Co in Ru at 650 K by ML-DFT-r2SCAN -> Gibbs energy of GB segregation -0.33 eV
solid solution of lanthanum in ruthenium at a temperature of 500 K by ML-DFT-r2SCAN -> Gibbs energy of GB segregation -1.62 eV
solid solution of sulfur in tantalum at a temperature of 900 K by ML-DFT-r2SCAN -> Gibbs energy of GB segregation -2.29 eV
Pd in Ti at 900 K by ML-DFT-r2SCAN -> Gibbs energy of GB segregation -0.32 eV
La in Ag at 400 K by ML-DFT-r2SCAN -> Gibbs energy of GB segregation -1.00 eV
Sc in Au at 850 K by ML-DFT-r2SCAN -> Gibbs energy of GB segregation -0.14 eV
solid solution of phosphorus in aluminum at a temperature of 500 K by ML-DFT-r2SCAN -> Gibbs energy of GB segregation -0.60 eV
solid solution of tungsten in platinum at a temperature of 600 K by ML-DFT-r2SCAN -> Gibbs energy of GB segregation -0.03 eV
solid solution of rhenium in copper at a temperature of 400 K by ML-DFT-r2SCAN -> Gibbs energy of GB segregation -0.27 eV
solid solution of oxygen in copper at a temperature of 700 K by ML-DFT-r2SCAN -> Gibbs energy of GB segregation -0.82 eV
solid solution of bismuth in palladium at a temperature of 650 K by ML-DFT-r2SCAN -> Gibbs energy of GB segregation -0.40 eV
solid solution of cadmium in rhodium at a temperature of 900 K by ML-DFT-r2SCAN -> Gibbs energy of GB segregation -0.58 eV